Estimates for ideal, clean interfaces

According to estimated r²SCAN+rVV10, Pnma LaRhO3(110) on Cm ScAl3N4(010) [wurtzite (11-20)] has a separation work of 2.12 J m-2. According to estimated r²SCAN+rVV10, Fe₃Al(100) (Fm-3m)/BaS(100) (Fm-3m) (remark: this method failed a lab check: work of separation) has a separation work of 0.97 J m-2. At the estimated r²SCAN+rVV10 level, Fm-3m KF(100) on P21 HfZrO4(001) [ferroelectric hafnia (100)] shows a separation work of 0.88 J m-2. At the estimated r²SCAN+rVV10 level, W(110) (Pm-3n)/Al(110) (Fm-3m) shows a separation work of 4.29 J m-2.